# Estimates from a network trained on simulations for materials that may not exist

1. SrCaAlAsO6 [Cm, monoclinic]: ML-r2SCAN B_0 184 GPa
2. Cu6As4Se9 [P21]: ML-r²SCAN+rVV10 B_0 60 GPa
3. Ti4Ir3Cu [Fmmm, orthorhombic]: ML-r2SCAN B_0 210 GPa
4. AgBiVO5 [P-1, triclinic]: ML-r2SCAN B_0 49.1 GPa
5. Sr2BiRhO6 [C2/m, monoclinic]: ML-r2SCAN B_0 140 GPa
6. TlAl7Te8Se4 [P-3m1]: ML-r²SCAN+rVV10 B_0 22.6 GPa
7. Tb2Fe12AsP7 [P-6]: ML-r2SCAN B_0 129 GPa
8. Pd2Sc5 [P63/mmc]: ML-r2SCAN B_0 81 GPa